A machine-learned model estimated all of the following values to approximate the stated functional; they are not calculations or measurements. Some random noise has been added.

In the estimated r2SCAN description of Mg substituting for Si at an interface site in the NbB/Si(001) stack (remark: an idealized interface), the segregation energy is -3.5 eV.
Here the interface segregation energy (lowest-energy interface site minus semiconductor bulk site) for interstitial Ta in the interfacial region of HfGe/Si(110) (remark: an idealized interface) is given by estimated r2SCAN as about -3.33 eV.
Property: dopant segregation energy (best interface site relative to the semiconductor interior, negative if the interface is preferred); system: an interface between Cr and Si(001) containing H at an interstitial site (remark: an idealized interface); estimated r2SCAN value: -1.7 eV.
Going by estimated r2SCAN, the minimum segregation energy (interface minus semiconductor interior, at the most favourable site) for the O interstitial located at the Si(001)/Os boundary (remark: an idealized interface) should be about -1.11 eV.
Here the segregation energy for one Hf atom in an interstitial position at the interface between Mo3Si and SiGe(110) (remark: an idealized interface) is given by estimated r2SCAN as -2.8 eV.
In estimated r2SCAN, the interface segregation energy associated with ScPd2Ga on Ge(001) with interstitial Mn at the interface (remark: an idealized interface) is -2.35 eV.
According to estimated r2SCAN, the solute segregation energy (energy with the dopant at its preferred interface site less that with it in the semiconductor) for the RhIn (relaxed from COD 1539275)/Si(001) heterointerface hosting one Bi atom in place of a host Si atom (remark: an idealized interface) equals about -1.0 eV.
The estimated r2SCAN prediction for the segregation energy of interstitial vanadium placed at the Yb (fcc)-on-Ge(111) interface (remark: an idealized interface) is -2.5 eV.
Here the energy of segregation (dopant at the optimal interface site minus dopant in the semiconductor) for interstitial Cu at the Ge(111) face beneath a layer of Zr2Si (remark: an idealized interface) is given by estimated r2SCAN as -2.62 eV.
Based on estimated r2SCAN, the segregation energy (minimum dopant energy over interface sites minus its energy within the semiconductor) for the Al_Si substitutional defect at the plane of contact between Sc2Pt (relaxed from COD 2106085) and Si(111) (remark: an idealized interface) is estimated at -1.01 eV.
The value we adopt for the estimated r2SCAN segregation energy (negative when the best interface site is more stable than a site inside the semiconductor) of an extra Cl atom between lattice sites at the buried interface of NiSi2 (fluorite type)-covered SiGe(110) (remark: an idealized interface) is about -0.7 eV.
With exchange and correlation described by estimated r2SCAN, the segregation energy for the Mg_Si substitutional defect at the plane of contact between CaGe and Si(001) (remark: an idealized interface) is -1.5 eV.
The short answer is that the estimated r2SCAN segregation energy per dopant atom for the amorphous Ga2O3/Si(001) interface with one vanadium atom in an interstitial position (remark: an idealized interface; a learned potential made the glass) is about -0.10 eV.
For one P atom in place of a host Si atom at the Si(110) face beneath a layer of EuSi2 (remark: an idealized interface), estimated r2SCAN gives the dopant segregation energy (positive if the dopant prefers the semiconductor interior to every interface site) as about -1.76 eV.
Note that the estimated r2SCAN segregation energy (final minus initial energy as the dopant leaves the semiconductor interior for the best interface site) for As on a host lattice site at the boundary between Si(111) and a film of NbO (remark: an idealized interface) is -1.58 eV.
Property: segregation energy (minimum dopant energy over interface sites minus its energy within the semiconductor); system: Sb on the Si sublattice at the buried interface of ScAg-covered Si(110) (remark: an idealized interface); estimated r2SCAN value: -1.5 eV.
